A fitted model's guesses for real and hypothetical materials:

Formula, Symmetry, Case, Functional, Remark, Result
amorphous Hf43Ti24Co23Si10 oxide, -, -, ML-r2SCAN, a learned potential made the glass, total dielectric constant (electronic + ionic) 18
In (101)/PbWO4 (001) interface, -, -, ML-r2SCAN+rVV10 with HSE06 band edges, -, Schottky barrier to the conduction band 0.9 eV
Sc5AuAl4, No. 123, -, ML-r2SCAN, -, estimated energy gap 0.0 eV
BiCuO2, R-3m, "Cu migration by the interstitial mechanism, charge: 1, path: the easiest", ML-r2SCAN on a learned potential's paths, -, migration energy 0.3 eV
Po3Zr5O16(1 3 0) surface, No. 21, -, ML-r2SCAN, -, surface formation energy 0.9 J m⁻²
Cs3PdF6, No. 128, -, ML-r2SCAN, -, hole eff. mass 4 m_0
CdGeP2, No. 122, neodymium-on-cadmium substitution, ML-r2SCAN with HSE06 band edges, further charges may be stable; 4f levels left out, ε(+/0) − E_v 1.6 eV
P6/mmm TaB2(10-12) on P63/mmc BN(0001), -, -, ML-r2SCAN+rVV10 with HSE06 band edges, this method failed a lab check, Schottky barrier to the conduction band 1.9 eV
Ba2BHf3O5N3, No. 146, -, ML-HSE06, -, ion-clamped dielectric constant 4.5
Ag3Zn4Pt2In3, No. 139, -, ML-r2SCAN, -, estimated energy gap 0.0 eV
Pnma LaGaO3 (100) covered by Fd-3m MgAl2O4 (100), -, -, ML-r2SCAN+rVV10 with HSE06 band edges, -, valence band offset (MgAl2O4 relative to LaGaO3) -0.4 eV
C2/c Cu6Sn5 (001) on P4mm BaTiO3 (100), -, -, ML-r2SCAN+rVV10, this method failed a lab check, W_sep 1.0 J m⁻²
P-3m1 Ta2C (01-11) contact on F-43m InP (110), -, -, ML-r2SCAN+rVV10 with HSE06 band edges, this method failed a lab check, Schottky barrier to the conduction band 0.2 eV
Cs2KNp3O12(11-23) surface, No. 166, -, ML-r2SCAN, -, VBM depth below vacuum 5.7 eV
Sr2Lu2O5, No. 46, -, ML-HSE06, without LO-TO splitting, ω_max(Γ) 686 1/cm
Pd (110)/antimonene monolayer, -, -, ML-r2SCAN+rVV10, -, rigid work of separation 3.1 J m⁻²